Machine-learning estimates, not calculations

According to ML-estimated HSE06, Ru on Si's site next to interstitial Na in Si-I (remark: shallow levels aren't counted) has a ε(+3/+2) above the valence band maximum of 0.07 eV.

According to ML-HSE06, a nearest-neighbor pair of substitutional Mg on the Si sublattice and As on the C site in 4H-SiC has a complex binding energy for total charge 0 of 0.9 eV.

At the ML-predicted HSE06 level, the W vacancy immediately neighbouring one Cl atom in place of a host S atom in 2H-WS2 (space group P63/mmc) shows a binding energy, neutral complex from neutral partners of 2.65 eV.

According to surrogate r2SCAN, Cr_i in the +1 charge state in C (diamond-cubic) has a migration enthalpy of 2.13 eV.

According to ML-HSE06, Al on Hf's site next to interstitial Cr in HfO2 (space group Pca21) (remark: shallow levels aren't counted) has a transition level below conduction band (0/-1) of 1.84 eV.

At the ML-HSE06 level, Ge on Al's site next to Mn on Al's site in wurtzite AlN (remark: shallow levels aren't counted) shows an energy of the +3/+2 transition above the valence band top of 0.08 eV.

At the estimated HSE06 level, S on O's site next to Sc on Hf's site in Hf0.5Zr0.5O2 in hafnia's polar orthorhombic form, with Hf and Zr in alternate (001) planes shows an energy gain upon S_O(+2) + Sc_Hf(-1) → S_O–Sc_Hf(+1) of 0.8 eV.

According to surrogate HSE06, a single Be atom replacing Ga paired with the Al_In substitutional defect at nearest-neighbour distance in crystalline InGaZnO4, with Ga and Zn ordered in rows has a binding energy (attraction positive) for Al_In(0) + Be_Ga(0) → Al_In–Be_Ga(0) of 0.04 eV.

According to estimated HSE06, the H interstitial immediately neighbouring Ba on the Zn sublattice in zinc-blende ZnS (remark: shallow levels aren't counted) has a thermodynamic +1/-1 level above the valence band of 2.27 eV.

According to ML-predicted HSE06, the Li_i-Li_i pair in α-GaN has a Fermi-level-dependent binding energy at the conduction band's bottom of -0.29 eV.

At the ML-estimated r2SCAN level, migration of interstitial Cr in ZrO2 (space group P42/nmc) (tetragonal, charge +1) shows a migration barrier of 2.18 eV.

At the estimated HSE06 level, Sr at a Ga site next to Zr replacing a Ga atom in beta-Ga2O3 (space group C2/m) (remark: shallow levels aren't counted) shows a transition level above valence band (+1/0) of 0.6 eV.

At the estimated HSE06 level, the first-neighbour pair formed by Li substituting for Al and the Al vacancy in α-Al2O3 (space group R-3c) (remark: shallow levels aren't counted) shows a ε(+1/0) above the valence band maximum of 1.07 eV.

At the ML-predicted r2SCAN level, Ta(i), q = +5 in CaF2 (fluorite-type) shows a diffusion barrier of 3.15 eV.

At the estimated HSE06 level, the V_Ge-C_i pair in rutile GeO2 shows a binding energy for all-neutral constituents of 7.95 eV.

At the ML-predicted HSE06 level, B on the Sn sublattice paired with the Ga-on-Sn substitution at nearest-neighbour distance in rutile SnO2 shows a pair binding energy at total charge +1 of 1.04 eV.

At the ML-estimated HSE06 level, Br on interstitial sites in the +3 charge state in BAs (space group F-43m) (zinc-blende) shows a kinetic barrier to long-range diffusion of 2.39 eV.

According to surrogate HSE06, an extra, interstitial Cr atom beside Al in place of one Si atom in beta-Si3N4 (space group P63/m) has an energy lowering upon pairing, Al_Si(-1) + Cr_i(-1) → Al_Si–Cr_i(-2) of -0.31 eV.

At the ML-estimated HSE06 level, the B_Sc-Fe_i pair in cubic Sc2O3 (remark: shallow levels aren't counted) shows a ε(+3/+2) above the valence band maximum of 1.58 eV.

According to ML-predicted HSE06, the nearest-neighbour configuration of B at a site normally held by Si and the Al_Si substitutional defect in hafnon (HfSiO4) (remark: shallow levels aren't counted) has a (+1/0) level measured from the valence band maximum of 0.54 eV.

At the estimated HSE06 level, the In-on-B substitution in the first coordination shell of an interstitial N atom in h-BN (space group P63/mmc) (remark: shallow levels aren't counted) shows a transition level above valence band (-1/-2) of 4.12 eV.

According to ML-estimated HSE06, a complex of fluorine in place of one oxygen atom and sulfur on the oxygen site in hexagonal La2O3 (space group P-3m1) has a binding energy with pair and constituents neutral of 0.22 eV.

At the estimated HSE06 level, Si occupying one Ga site immediately neighbouring an extra Na atom between lattice sites in zinc-blende GaAs (space group F-43m) (remark: shallow levels aren't counted) shows a +2/0 level, VBM-referenced of 1.21 eV.